Surrogate-model predictions

Within ML-HSE06, the Mg_Al-Sn_Al pair in wurtzite AlN (remark: shallow levels aren't counted) is found to have a transition level above valence band (+1/0) of 0.23 eV. Within ML-estimated HSE06, a single F atom replacing O paired with Na at an interstitial site at nearest-neighbour distance in low quartz (SiO2) (remark: shallow levels aren't counted) is found to have a +2/0 level, VBM-referenced of 3.79 eV. An extra C atom between lattice sites in the first coordination shell of interstitial N in baddeleyite (ZrO2) was studied in ML-estimated HSE06, where its binding energy (positive if they attract) (C_i(+1) + N_i(-1) → C_i–N_i(0)) equals 1.91 eV. Within ML-estimated HSE06, the H_C-Sn_C complex in C (space group Fd-3m) is found to have a binding energy, neutral complex from neutral partners of 5.34 eV. Within ML-r2SCAN, Re atom at an interstitial site, q = 0 in Si3N4 (space group P63/m) (β-phase) is found to have a migration barrier of 0.87 eV. Within ML-estimated HSE06, one C atom in place of a host Ga atom adjacent to a single Ta atom replacing Ga in wurtzite GaN is found to have an association energy for C_Ga(+1) + Ta_Ga(0) → C_Ga–Ta_Ga(+1) of 0.94 eV. Within ML-HSE06, the O_P-Sr_Ga complex in zinc-blende GaP is found to have a binding energy, neutral complex from neutral partners of 3.01 eV. Within ML-estimated HSE06, a lithium atom occupying a gallium site beside a Ge_In substitution in CuAu-I ordered InGaAs2 (space group P-4m2) (an ordered alloy) is found to have a binding energy for Ge_In(+1) + Li_Ga(-1) → Ge_In–Li_Ga(0) of 0.45 eV. The Zn-on-Si substitution adjacent to the Ga_Si substitutional defect in Si2N2O (space group Cmc21) was studied in estimated HSE06, where its binding energy (positive if they attract) (Ga_Si(-1) + Zn_Si(-2) → Ga_Si–Zn_Si(-3)) equals -1.51 eV. Within ML-estimated HSE06, P on Si's site next to interstitial Na in diamond cubic Si is found to have a E_B (neutral) of 0.07 eV. B on Si's site next to Ga on Hf's site in zircon-type HfSiO4 was studied in ML-HSE06, where its binding energy for E_F pinned at the conduction band's bottom equals -0.77 eV. Interstitial B atoms, q = -1 in Y2O3 (space group Ia-3) (bixbyite) was studied in estimated r2SCAN, where its long-range migration barrier equals 1.85 eV. Within ML-predicted HSE06, Ag at an In site paired with a Sr_In substitution in zinc-blende InP is found to have a reaction energy gain for Ag_In(-2) + Sr_In(-1) → Ag_In–Sr_In(-3) of -0.47 eV. Within ML-HSE06, substitutional B on the Zr site and an empty Si lattice site side by side in zircon, ZrSiO4 is found to have a fixed-charge binding energy for B_Zr(-1) + v_Si(-3) → B_Zr–v_Si(-4) of 0.19 eV. A complex of a Ca atom occupying an In site and S replacing an O atom in bixbyite In2O3 (space group Ia-3) was studied in surrogate HSE06, where its binding energy of the neutral pair equals 1.19 eV. Within surrogate HSE06, F on Si's site next to S on C's site in 4H-SiC (space group P63mc) (remark: shallow levels aren't counted) is found to have a +1/-1 ionization level above the VBM of 1.99 eV. Within ML-HSE06, a nearest-neighbor pair of a Co_i interstitial and copper substituting for gallium in β-Ga2O3 (remark: shallow levels aren't counted) is found to have a (+1/0) level measured from the valence band maximum of 2.12 eV. Sr in place of one Cu atom next to a W_Cu substitution in cuprite (Cu2O) was studied in estimated HSE06, where its binding energy for E_F pinned at mid-gap equals -0.24 eV. Mg on Hf's site next to S on O's site in HfO2 (space group Pca21) was studied in ML-predicted HSE06, where its binding energy with pair and constituents neutral equals 3.5 eV. The interstitial Be atom with charge +2 in CaF2 (space group Fm-3m) (fluorite-type) was studied in surrogate r2SCAN, where its long-range migration barrier equals 0.97 eV. Vacancy-assisted Cu on La sites (with V_La) [-4] in La2O3 (hexagonal) was studied in estimated r2SCAN, where its kinetic barrier to long-range diffusion equals 1.56 eV. The +2 state of Ge atom at an interstitial site in LiTaO3 (rhombohedral) was studied in surrogate HSE06, where its hopping barrier for long-range diffusion equals 1.61 eV. The Mn interstitial adjacent to the vanadium interstitial in diamond-cubic Ge (space group Fd-3m) was studied in ML-HSE06, where its binding energy (positive if they attract) (Mn_i(+1) + vanadium_i(+1) → Mn_i–vanadium_i(+2)) equals 0.67 eV. Ga occupying one Hf site paired with F at an interstitial site at nearest-neighbour distance in HfZrO4 (space group Pc) (an ordered alloy) was studied in ML-estimated HSE06 (remark: shallow levels aren't counted), where its -2/-4 thermodynamic level (from VBM) equals 5.29 eV.